Estimated by a model fitted to DFT

crystal; symmetry; system; theory; result
BN; F-43m; S on N's site next to interstitial F; surrogate hybrid DFT (HSE06); pair binding energy for neutral defects (positive = bound) 5.55 eV
HfO4Si; I41/amd; Lu_Hf-Mg_Si associate; ML-predicted hybrid DFT (HSE06); pair binding energy for (Lu_Hf-Mg_Si)[-2] formed from Lu_Hf[-1] + Mg_Si[-1] (positive = bound) -0.15 eV
theta-Al2O3; C2/m; P on Al's site next to a vacancy of Al; surrogate hybrid DFT (HSE06); pair binding energy for (P_Al-V_Al)[0] formed from P_Al[+2] + V_Al[-2] (positive = bound) 2.34 eV
sphalerite-type CdTe; -; Br_Te-I_Te associate; ML-estimated hybrid DFT (HSE06); pair binding energy for (Br_Te-I_Te)[0] formed from Br_Te[+1] + I_Te[+1] + 2 e⁻ (positive = bound) -0.07 eV
wurtzite GaN; -; Mo_Ga-Be_i associate; ML-hybrid DFT (HSE06); pair binding energy for (Mo_Ga-Be_i)[+5] formed from Mo_Ga[+3] + Be_i[+2] (positive = bound) -2.41 eV
β-Ga2O3; C2/m; Si on Ga's site next to interstitial Co; surrogate hybrid DFT (HSE06); pair binding energy for neutral defects (positive = bound) -0.46 eV
2H-WSe2; P63/mmc; Ni on W's site next to Zn on W's site; ML-hybrid DFT (HSE06); pair binding energy for (Ni_W-Zn_W)[0] formed from Ni_W[0] + Zn_W[0] (positive = bound) 0.51 eV
monoclinic HfO2; P21/c; In_Hf-N_i associate; ML-estimated hybrid DFT (HSE06); pair binding energy for (In_Hf-N_i)[+1] formed from In_Hf[-1] + N_i[+2] (positive = bound) 0.93 eV
cuprite Cu2O; -; As_Cu-Hf_Cu associate; ML-estimated hybrid DFT (HSE06); pair binding energy for (As_Cu-Hf_Cu)[+1] formed from As_Cu[0] + Hf_Cu[+1] (positive = bound) 0.46 eV
monoclinic O2Zr; -; Re_Zr-Sc_Zr associate; surrogate hybrid DFT (HSE06); pair binding energy for neutral defects (positive = bound) 3.39 eV
zincblende InP; F-43m; Cl_P-Sn_In associate; ML-hybrid DFT (HSE06); pair binding energy for Fermi energy at the conduction band edge (positive = bound) 0.51 eV
zincblende Si0.5Ge0.5; F-43m; B_Si-Cu_i associate, modeled as an ordered alloy; ML-predicted hybrid DFT (HSE06); pair binding energy for neutral defects (positive = bound) 1.61 eV